Surrogate-model predictions

- HfZrO4 [Pc], Be on Zr's site next to Se on O's site, an ordered alloy: ML-HSE06 hybrid DFT association energy (Fermi level at the host's own trapped hole's level, energy released on pairing) 3.97 eV
- wurtzite gallium nitride, nearest-neighbor C(Ga)–Ni(i) pair: ML-HSE06 hybrid DFT association energy (C(Ga)⁺ + Ni(i)²⁺ → (C(Ga)–Ni(i))³⁺, energy released on pairing) 0.31 eV
- 4H-silicon carbide [P6_3mc, hexagonal], nearest-neighbor Ga(Si)–Se(C) pair: ML-estimated HSE06 hybrid DFT association energy (neutral pair from neutral constituents, energy released on pairing) 3.27 eV
- α-quartz silica, nearest-neighbor C(Si)–Ca(Si) pair: estimated HSE06 hybrid DFT association energy (EF at the VBM, energy released on pairing) 1.24 eV
- C [Fd-3m], Ru on C's site next to interstitial Ni: ML-HSE06 hybrid DFT association energy (Ru(C)⁺ + Ni(i)⁰ → (Ru(C)–Ni(i))⁺, energy released on pairing) 2.19 eV
- HfO2 (hafnium oxide) [Pca2_1, orthorhombic], nearest-neighbor Lu(Hf)–W(Hf) pair: ML-estimated HSE06 hybrid DFT association energy (neutral pair from neutral constituents, energy released on pairing) 3.15 eV
- alpha-alumina, nearest-neighbor Be(Al)–Vac(Al) pair: ML-HSE06 hybrid DFT association energy (neutral pair from neutral constituents, energy released on pairing) 1.04 eV
- cubic scandium oxide, nearest-neighbor P(O)–Cr(i) pair: estimated HSE06 hybrid DFT association energy (P(O)³⁺ + Cr(i)²⁺ → (P(O)–Cr(i))⁵⁺, energy released on pairing) -0.4 eV
- β-silicon nitride, nearest-neighbor La(Si)–Vac(Si) pair: surrogate HSE06 hybrid DFT association energy (La(Si)⁻ + Vac(Si)⁰ → (La(Si)–Vac(Si))⁻, energy released on pairing) 2.92 eV
- rock-salt magnesium oxide, nearest-neighbor Co(i)–Cu(i) pair: ML-HSE06 hybrid DFT association energy (Co(i)⁺ + Cu(i)⁺ → (Co(i)–Cu(i))²⁺, energy released on pairing) 0.01 eV
- wurtzite ZnO [P63mc], C on O's site next to interstitial N: ML-estimated HSE06 hybrid DFT association energy (neutral pair from neutral constituents, energy released on pairing) 1.49 eV
- germanium-I, nearest-neighbor Au(Ge)–S(Ge) pair: surrogate HSE06 hybrid DFT association energy (neutral pair from neutral constituents, energy released on pairing) 1.83 eV